These calculated values have been blurred a little, so none is exact

With approximate HSE06, we obtain for a nearest-neighbor pair of the Ge vacancy and S replacing a Ge atom in diamond-cubic Ge a binding energy (positive if they attract) (S_Ge(+1) + v_Ge(-2) → S_Ge–v_Ge(-1)) of 2.75 eV.

Calculations on O on As's site next to a vacancy of Ga in zinc-blende GaAs (space group F-43m) with approximate HSE06 (remark: v_Ga can rearrange into a lower defect) yield a pair binding energy (O_As(+1) + v_Ga(-3) → O_As–v_Ga(-2)) of 1.88 eV.

Calculations on the O vacancy and substitutional Sr on the La site on neighbouring sites in rhombohedral LaAlO3 (space group R-3c) with approximate HSE06 yield a binding energy (Fermi level at mid-gap) of 0.34 eV.

With approximate HSE06, we obtain for Ta on Hf's site next to interstitial O in Hf0.5Zr0.5O2 in hafnia's polar orthorhombic form, with Hf and Zr in alternate (001) planes (remark: the host may rearrange around Ta_Hf–O_i(-7); Ta_Hf–O_i(-7) may not be converged; some electrons of Ta_Hf–O_i(-7) may be the host's own; Ta_Hf(-5) may not be converged) a binding energy for Ta_Hf(-5) + O_i(-2) → Ta_Hf–O_i(-7) of 0.04 eV.

With approximate HSE06, we obtain for Y replacing an Al atom beside substitutional N on the O sublattice in α-Al2O3 (space group R-3c) a pair binding energy for a Fermi level at the conduction band's bottom of -0.64 eV.

With approximate HSE06, we obtain for the nearest-neighbour configuration of one Na atom in place of a host Cu atom and the N_O substitutional defect in Cu2O (space group Pn-3m) a binding energy (Fermi level at the conduction band's bottom) of -0.58 eV.

Calculations on the H interstitial next to a vacancy left by a missing O atom in hexagonal La2O3 with approximate HSE06 (remark: the atom fills the vacancy) yield a binding energy, neutral complex from neutral partners of 3.19 eV.

With approximate HSE06, we obtain for Al on the Zr site next to La in place of one Zr atom in monoclinic ZrO2 a binding energy when E_F lies at the conduction band's bottom of 0.17 eV.

With approximate HSE06, we obtain for the nearest-neighbour configuration of the Sn_Hf substitutional defect and an interstitial Li atom in monoclinic HfO2 a binding energy of the complex formed via Sn_Hf(-2) + Li_i(+1) → Sn_Hf–Li_i(-1) of 0.59 eV.

With approximate HSE06, we obtain for a nearest-neighbor pair of a N_i interstitial and an extra, interstitial H atom in silicon a binding energy associated with H_i(+1) + N_i(-1) → H_i–N_i(0) of 2.74 eV.

With approximate HSE06, we obtain for Mg on Al's site next to O on N's site in wurtzite AlN (space group P63mc) a charge-neutral pair binding energy of 5.46 eV.

With approximate HSE06, we obtain for Sb replacing a Si atom paired with a Sb atom occupying a Si site in zinc-blende SiGe (an ordered alloy) a binding energy of the neutral pair of -0.43 eV.

With approximate HSE06, we obtain for substitutional S on the C site next to the Ga-on-Si substitution in 4H-SiC a neutral complex dissociation energy of 3.49 eV.

With approximate HSE06, we obtain for the first-neighbour pair formed by S occupying one O site and a single S atom replacing O in β-Ga2O3 (space group C2/m) a binding energy (positive if they attract) (between neutral defects) of -0.04 eV.

Calculations on Si on the B site beside Mg in place of one B atom in bulk hexagonal BN with approximate HSE06 (remark: the host may rearrange around Mg_B–Si_B(-2)) yield a binding energy at E_F = the conduction band's bottom of 0.68 eV.

With approximate HSE06, we obtain for a nearest-neighbor pair of the oxygen vacancy and hafnium replacing an yttrium atom in bixbyite Y2O3 an energy released by the reaction Hf_Y(0) + v_O(-1) → Hf_Y–v_O(-1) of 0.21 eV.

Calculations on a vacancy left by a missing Ga atom in the first coordination shell of substitutional Zn on the Ga site in zinc-blende GaP with approximate HSE06 (remark: Zn_Ga–v_Ga(-1) can rearrange into a lower defect; the host may rearrange around Zn_Ga–v_Ga(-1); Zn_Ga–v_Ga can rearrange into a lower defect; v_Ga can rearrange into a lower defect) yield a binding energy (positive if they attract) (Zn_Ga(-1) + v_Ga(0) → Zn_Ga–v_Ga(-1)) of 0.05 eV.

With approximate HSE06, we obtain for the nearest-neighbour configuration of a single F interstitial and one F atom in an interstitial position in CaF2 (space group Fm-3m) a binding energy in the neutral charge state of -0.36 eV.

Calculations on the Ge monovacancy and substitutional Si on the Ge site on neighbouring sites in rutile GeO2 (space group P42/mnm) with approximate HSE06 (remark: Si_Ge–v_Ge(+2) can rearrange into a lower defect; Si_Ge–v_Ge can rearrange into a lower defect; v_Ge(0) can rearrange into a lower defect; the host may rearrange around v_Ge(0); v_Ge can rearrange into a lower defect) yield an energy lowering upon pairing, Si_Ge(0) + v_Ge(0) + 2 h⁺ → Si_Ge–v_Ge(+2) of 0.13 eV.

With approximate HSE06, we obtain for Te on As's site next to interstitial H in In0.5Ga0.5As, with In and Ga in alternate (001) planes (the real alloy is mostly random) a pair binding energy for a Fermi level at the valence band's top of -0.39 eV.

Calculations on a single N atom replacing S adjacent to a single Re atom replacing Mo in bulk 2H-MoS2 with approximate HSE06 (remark: the donor level of Re_Mo is probably too deep) yield a binding energy (positive if they attract) (between neutral defects) of 1.11 eV.

Calculations on substitutional Al on the Zn site in the first coordination shell of the Zn monovacancy in zinc-blende ZnSe with approximate HSE06 yield an energy released by the reaction Al_Zn(+1) + v_Zn(-2) → Al_Zn–v_Zn(-1) of 0.63 eV.

Calculations on Hf on Si's site next to interstitial Na in α-quartz SiO2 with approximate HSE06 yield a pair binding energy for a Fermi level at the valence band's top of 0.38 eV.

Calculations on the nearest-neighbour pair of the P vacancy and Zn occupying one In site in zinc-blende InP with approximate HSE06 yield a binding energy (positive if they attract) (Fermi level at the valence band's top) of 1.43 eV.

Calculations on N on O's site next to a vacancy of O in bixbyite Sc2O3 with approximate HSE06 yield a defect-pair binding energy for N_O(-1) + v_O(+1) → N_O–v_O(0) of 0.15 eV.

With approximate HSE06, we obtain for an extra H atom between lattice sites adjacent to a single Te atom replacing As in zinc-blende AlAs a binding energy (positive if they attract) (Fermi level at the conduction band's bottom) of 0.63 eV.

With approximate HSE06, we obtain for the Ga vacancy beside Sn on the Ga site in InGaZnO4 (space group P2/m) (an ordered alloy) (remark: the host may rearrange around Sn_Ga–v_Ga(+1); the host may rearrange around v_Ga(0); v_Ga can rearrange into a lower defect) a fixed-charge binding energy (q = +1) of 0.58 eV.

With approximate HSE06, we obtain for Mg on In's site next to a vacancy of O in bixbyite In2O3 a charge-conserving binding energy for Mg_In(-1) + v_O(+2) → Mg_In–v_O(+1) of 1.38 eV.

With approximate HSE06, we obtain for the Cu_Zn-Sn_Zn complex in wurtzite ZnO a binding energy when E_F lies at mid-gap of 0.15 eV.

Calculations on a complex of a single H interstitial and substitutional Al on the Ti site at nearest-neighbour separation in rutile TiO2 with approximate HSE06 (remark: sensitive to the host's soft mode) yield a complex binding energy with E_F at the host's own trapped hole's level of -0.44 eV.

Calculations on the H_i defect adjacent to Li on the Ga sublattice in wurtzite GaN (space group P63mc) with approximate HSE06 yield a stabilization energy of the pair in Li_Ga(0) + H_i(+1) → Li_Ga–H_i(+1) of 1.5 eV.

Calculations on Si substituting for Hf and a vacant Hf site side by side in hafnon, HfSiO4 with approximate HSE06 yield a complex binding energy for total charge -2 of 3.03 eV.